Predictions of a model fitted to DFT for real and hypothetical materials (not simulated directly)

formula & space group & theory & remark & estimated bandgap [eV] \\
\hline
cesium sodium calcium fluoride (Cs₄Na₂Ca₂F₁₁) & P4mm & ML-HSE & - & 0.00 \\
SrMg2F6 & P-3m1 & ML-HSE & - & 9.19 \\
Cu₄Si₂Te₄P & Pc & ML-HSE & - & 0.51 \\
C₄H₃ClO₄ & P2₁/c & ML-HSE & - & 3.94 \\
AgCuZnSiS4 & I-4 & ML-HSE & - & 2.56 \\
potassium manganese iridium chloride (KMnIrCl₆) & Cccm & ML-HSE & - & 3.11 \\
actinium ytterbium oxide (Ac₂YbO₂) & I4/mmm & ML-HSE & - & 0.00 \\
cobalt titanium tungsten nitride (CoTi₂WN₅) & P1 & ML-HSE & - & 0.70 \\
Ag2HgGeS4 & Pmn21 & ML-DD-RSH-CAM with spin-orbit coupling & - & 1.71 \\
ThCdAsN & R-3m & ML-GW (G₀W₀@r²SCAN) & - & 1.49 \\
beryllium hydride (BeH₂) & I4̄2d & ML-HSE & - & 6.33 \\
Cd₂Ge₂As₃P & C2 & ML-DD-r²SCANH with spin-orbit coupling & - & 0.73 \\
C₁₂H₇N₃OS & Cc & ML-HSE & - & 2.97 \\
Sr3Sc2ZrAs6 & C2/m & ML-HSE & - & 0.00 \\
MgAl₃AsTe₄ & P1 & ML-evGW0 & - & 3.23 \\
europium nickel antimonide (EuNi₂Sb₂) & C2/m & ML-HSE & - & 0.00 \\
rubidium barium magnesium telluride (Rb₄BaMg₃Te₆) & Cmmm & ML-HSE & - & 2.73 \\
ZnPdGa2Te5 & P63/mmc & ML-HSE & - & 0.06 \\
Sr2InSbN4 & Pmn21 & ML-G0W0 with spin-orbit coupling & - & 1.71 \\
ZrTe₂O₈ & P2/c & ML-HSE & - & 3.67 \\
LaPdAsO₆ & P3̄1c & ML-HSE & - & 3.65 \\
Ca2AgGe2HCl3 & C2/m & ML-HSE & - & 0.46 \\
Cs₃KSm₄Se₆S₂ & R3̄m & ML-GW (G₀W₀@r²SCAN) & 4f levels left out & 3.24 \\
MnGaAlTe3Se & P3m1 & ML-HSE & - & 0.67 \\